Hf3Se4 (space group C2/m) by ML-r2SCAN meta-GGA => elastic tensor component C12 47 GPa
ZrH4C4O4 (space group P1) by ML-r2SCAN meta-GGA => elastic tensor component C44 16.7 GPa
Cu2RhIn (space group P4/mmm), (100) surface by ML-r2SCAN meta-GGA => direction-averaged surface stress (tensile positive) 1.52 N/m
C15H18Cl2O (space group C2, monoclinic) by ML-r2SCAN+rVV10 shifted to the HSE06 gap => direct absorption edge (α = 1 μm⁻¹) 4.82 eV